Surrogate-model predictions

ML-predicted r2SCAN+rVV10 gives molybdenum mononitride (11-20) covered by Hf3AlN(001) a work of separation of 4.1 J/m².
ML-predicted r2SCAN+rVV10 predicts that a sodium(110)/gallium oxide (11−20) (corundum structure) stack (remark: this method failed a lab check: a work of adhesion's change between two substrates) has a work of separation of 1.3 J/m².
ML-predicted r2SCAN+rVV10 gives tin diselenide (0001) covered by indium fluoride (0001) a work of separation of 0.21 J/m².
ML-predicted r2SCAN+rVV10 predicts that nickel(100) covered by hafnium dihydride (101) has a work of separation of 3.88 J/m².
ML-predicted r2SCAN+rVV10 predicts that Cmce Ga(100) on Pm-3m TiRe(100) has a work of separation of 4.2 J/m².
ML-predicted r2SCAN+rVV10 predicts that ScPt(110) covered by molybdenum monocarbide (10-10) has a work of separation of 3.8 J/m².
ML-predicted r2SCAN+rVV10 predicts that sodium chloride (100) covered by sodium pentasulfide (110) has a work of separation of 0.21 J/m².
ML-predicted r2SCAN+rVV10 gives R-3m Bi3Se4(0001) on F-43m AlSb(111)B (remark: this method failed a lab check: work of separation) a work of separation of 0.3 J/m².